Estimated by a model fitted to DFT

hexagonal Ta₃AlC₂(0001)/cubic InSb(111)A by ML-r2SCAN+rVV10 (remark: this method failed a lab check: work of separation) -> work per unit area to separate the interface into two free surfaces 2.9 J m⁻²
Ni(001) on Ta-ended Ta2N(0001) (ε-Fe2N structure) by ML-r2SCAN+rVV10 (remark: this method has passed no lab check, and failed one on pairs that react) -> reversible work per unit area to separate the interface into two free surfaces 5.65 J m⁻²
tetragonal CoGa₃(111)/rhombohedral GeSb₂Te₄(0001) by ML-r2SCAN+rVV10 (remark: this method failed a lab check: work of separation) -> work per unit area to separate the interface into two free surfaces 0.74 J m⁻²
B2 TlCl(110)/hexagonal AlN(112̄0) by ML-r2SCAN+rVV10 -> work per unit area to separate the interface into two free surfaces 0.66 J m⁻²
hexagonal MoSe₂(0001)/tetragonal Cs₂HgO₂(101) by ML-r2SCAN+rVV10 -> work per unit area to separate the interface into two free surfaces 0.21 J m⁻²
P63/mmc Nb2AlC(0001) on Pnma GeS(100) by ML-r2SCAN+rVV10 (remark: this method failed a lab check: work of separation) -> work per unit area to separate the interface into two free surfaces 3.11 J m⁻²
monoclinic Hf₂Te(001)/hexagonal ZrB₂(101̄1) by ML-r2SCAN+rVV10 -> work per unit area to separate the interface into two free surfaces 1.82 J m⁻²
Pnna GeAsSe(001) on Fm-3m NaH(100) by ML-r2SCAN+rVV10 -> work per unit area to separate the interface into two free surfaces 0.26 J m⁻²
body-centered cubic Mo(100)/SiO₂(001) (P4₁2₁2) by ML-r2SCAN+rVV10 (remark: this method failed a lab check: work of separation) -> work per unit area to separate the interface into two free surfaces 2.47 J m⁻²
P4/mmm FePt(100) on C2/m Hf2Te(001) by ML-r2SCAN+rVV10 -> work per unit area to separate the interface into two free surfaces 2.6 J m⁻²
cubic ZrIr₃(111)/orthorhombic Al₂TiO₅(010) by ML-r2SCAN+rVV10 (remark: this method failed a lab check: work of separation) -> work per unit area to separate the interface into two free surfaces 1.53 J m⁻²
hexagonal TaB₂(0001)/pyrite-type PdAs₂(111) by ML-r2SCAN+rVV10 -> work per unit area to separate the interface into two free surfaces 4.06 J m⁻²
cubic CsPbCl₃(100)/cubic ZnS(100) by ML-r2SCAN+rVV10 -> work per unit area to separate the interface into two free surfaces 0.7 J m⁻²
hexagonal Zr(0001)/P-Ti₃AlC(100) by ML-r2SCAN+rVV10 -> work per unit area to separate the interface into two free surfaces 3.6 J m⁻²
Pm-3n Nb3Sn(110) on Pn-3m Cu2O(110) by ML-r2SCAN+rVV10 (remark: this method failed a lab check: work of separation) -> work per unit area to separate the interface into two free surfaces 3.86 J m⁻²
rhombohedral RbSmS₂(101̄4)/trigonal Mg₃Sb₂(101̄1) by ML-r2SCAN+rVV10 -> work per unit area to separate the interface into two free surfaces 0.73 J m⁻²
I4/mcm Ta2Si(112) on Fm-3m Pd(111) by ML-r2SCAN+rVV10 -> work per unit area to separate the interface into two free surfaces 4.74 J m⁻²
trigonal ZrTe₂(0001)/tetragonal BaTe₂(112) by ML-r2SCAN+rVV10 (remark: this method failed a lab check: work of separation) -> work per unit area to separate the interface into two free surfaces 0.37 J m⁻²
C2/m CuAl(11-2) on Fm-3m RbI(100) by ML-r2SCAN+rVV10 (remark: this method failed a lab check: work of separation) -> work per unit area to separate the interface into two free surfaces 0.43 J m⁻²
body-centered cubic Ta(110)/tetragonal MgF₂(101) by ML-r2SCAN+rVV10 (remark: this method failed a lab check: work of separation) -> work per unit area to separate the interface into two free surfaces 0.96 J m⁻²
Al(111) on LiGaO2(010) (β-NaFeO2 structure) by ML-r2SCAN+rVV10 (remark: this method failed a lab check: a work of adhesion's change between two substrates) -> reversible work per unit area to separate the interface into two free surfaces 1.53 J m⁻²
R-3m Bi4Se3(0001) on P63/mmc AgCoO2(0001) by ML-r2SCAN+rVV10 (remark: this method failed a lab check: work of separation) -> work per unit area to separate the interface into two free surfaces 1.35 J m⁻²
hexagonal AuSn(0001)/rhombohedral InF₃(0001) by ML-r2SCAN+rVV10 (remark: this method failed a lab check: work of separation) -> work per unit area to separate the interface into two free surfaces 0.57 J m⁻²
tetragonal FePt(001)/tetragonal CdSnAs₂(100) by ML-r2SCAN+rVV10 (remark: this method failed a lab check: work of separation) -> work per unit area to separate the interface into two free surfaces 2.32 J m⁻²
CuPd(110) on In2O3(0001) (corundum structure) by ML-r2SCAN+rVV10 (remark: this method failed a lab check: a work of adhesion's change between two substrates) -> reversible work per unit area to separate the interface into two free surfaces 1.58 J m⁻²
trigonal CaSb₂O₆(101̄2)/hexagonal AlN(112̄0) by ML-r2SCAN+rVV10 -> work per unit area to separate the interface into two free surfaces 2.32 J m⁻²
Ag(111) on B-ended MoB2(0001) (rhombohedral MoB2 structure) by ML-r2SCAN+rVV10 (remark: this method has passed no lab check, and failed one on pairs that react) -> reversible work per unit area to separate the interface into two free surfaces 2.25 J m⁻²
rhombohedral TiNb₃O₆(101̄1)/tetragonal TlInSe₂(110) by ML-r2SCAN+rVV10 -> work per unit area to separate the interface into two free surfaces 0.99 J m⁻²
P63/mmc Ti2GaN(10-10) on Cmcm BaZnOS(110) by ML-r2SCAN+rVV10 (remark: this method failed a lab check: work of separation) -> work per unit area to separate the interface into two free surfaces 1.9 J m⁻²
I4/mmm Sr2TiO4(001) on Fd-3m Si(111) by ML-r2SCAN+rVV10 -> work per unit area to separate the interface into two free surfaces 1.57 J m⁻²
trigonal Te(101̄0)/trigonal AgScSe₂(101̄0) by ML-r2SCAN+rVV10 -> work per unit area to separate the interface into two free surfaces 0.29 J m⁻²
B2 NdHg(100)/cubic GaSb(100) by ML-r2SCAN+rVV10 (remark: this method failed a lab check: work of separation) -> work per unit area to separate the interface into two free surfaces 2.54 J m⁻²